Values estimated by a neural network for known or invented materials

With ML-r²SCAN with hybrid band edges, we obtain for the a-Al₀.₅Dy₀.₅O₁.₂₉N₀.₁₄/3C-SiC interface (remark: a learned potential made the glass; this method failed a lab check; 4f levels left out) an electron barrier of 2.64 eV.
Calculations on the a-Pr₂O₃/SiGe₃ interface with ML-r²SCAN with hybrid band edges (remark: a learned potential made the glass; this method failed a lab check; 4f levels left out) yield an electron barrier of 2.21 eV.
With ML-r²SCAN with hybrid band edges, we obtain for the a-Ca₀.₉Al₀.₁O₁.₀₅/ML MoS₂ interface (remark: a learned potential made the glass; this method failed a lab check) an electron barrier of 3.20 eV.
With ML-r²SCAN with hybrid band edges, we obtain for the a-Hf₀.₇La₀.₃O₁.₅₉N₀.₁₈/InGaAs₂ interface (remark: a learned potential made the glass; this method failed a lab check) an electron barrier of 2.67 eV.